Surrogate-model predictions

[ML-predicted r2SCAN+rVV10] Fm-3m Rh(100) on Pm-3m NbIr3(111): ideal work of separation (W_sep) = 5.32 J/m²
[ML-predicted r2SCAN+rVV10] Fm-3m Na2O(111) on P21/c GeS2(001): ideal work of separation (W_sep) = 0.31 J/m²